Ta$_{3}$Ni gate on ZrO$_{2}$, with 2 O/nm² at the interface
functional: ML-DFT-r2SCAN
remark: a learned potential made the glass; this method failed a lab check
effective gate work function φ$_{m}$,eff: 3.91 eV

BaMo on amorphous ZrO2
functional: ML-DFT-r2SCAN
remark: a learned potential made the glass; this method failed a lab check
effective gate work function φ$_{m}$,eff: 3.56 eV